This document contains no calculations or measurements, only machine-learned estimates of what each named method would give. Some random noise has been added.

With exchange and correlation described by surrogate HSE06, the neutral-state binding energy for the nearest-neighbour pair of an interstitial F atom and one Al atom in an interstitial position in rhombohedral LaAlO3 is about 4.99 eV.
Note that the surrogate r2SCAN relaxed separation work for Nb(110) on rutile-type MgF2(101) with B impurities at 2.6e14 cm⁻² between them (remark: not checked against measurements) is about 0.7 J/m2.
The value we adopt for the surrogate r2SCAN separation energy per unit area (after relaxation, impurity kept on the side that minimizes the energy) of Rh(111) on corundum-type Al2O3(0001) with B at an areal density of 10.2 nm^-2 trapped beneath the film (remark: not checked against measurements) is about 1.3 J/m².
In the case of Se substituting for P as a nearest neighbour of Cr on the In sublattice in zinc-blende InP (remark: all defects neutral), the pair binding energy from surrogate HSE06 is about 0.1 eV.
For the binding energy (cost of moving the two defects far apart, all species neutral) of the Ni_i defect next to the Ag_i defect in SiGe, ordered as zinc blende (the real alloy is random), surrogate HSE06 yields 0.76 eV.
The relaxed separation work for an overlayer of Os(0001) on δ-MoN-type MoN(10-10) with 3.1e14 atoms/cm² of Mg at the buried interface (remark: not checked against measurements), according to surrogate r2SCAN, is about 1.0 J/m².
Property: relaxed film-substrate work of separation; system: the NiAl(110)/fluorite-type CoSi2(110) stack with S at a dose of 1.3e15 cm^-2 between the layers (remark: not checked against measurements); surrogate r2SCAN value: about 0.5 J/m².
Note on silicon containing a single Cr interstitial and a substitutional Sb atom as nearest neighbours: pair dissociation energy (energy needed to split the neutral pair into isolated neutral defects) with surrogate HSE06 is 0.32 eV.
[surrogate HSE06] The pairing energy (isolated neutral defects minus neutral pair, positive if bound) for a pair of adjacent defects in rhombohedral LaAlO3 comprising a vacancy on the O sublattice and As at a site normally held by O is 4.11 eV.
The surrogate HSE06 number for the binding energy (energy released when two neutral defects form a neutral pair) of one Li atom in an interstitial position with As on a host lattice site as its nearest neighbour in Si is 0.5 eV.
The surrogate HSE06 data give the pair binding energy for the first-neighbour pair formed by the V_Ga defect and a single La atom replacing Ga in In0.5Ga0.5As, with In and Ga in alternate (001) planes (the real alloy is mostly random) (remark: all defects neutral) as 0.86 eV.
When lithium niobate-type LiNbO3(11-20) covered first with 1/4 ML of S and then with Sn(100) (remark: this method failed a lab check: a work of adhesion's change between two substrates) is treated with surrogate r2SCAN+rVV10, the relaxed work of adhesion is 0.3 J/m².
Evaluating the neutral-pair binding energy for Ge on the La sublattice in the first coordination shell of a single Ca atom replacing La in LaAlO3 with surrogate HSE06 gives 3.74 eV.
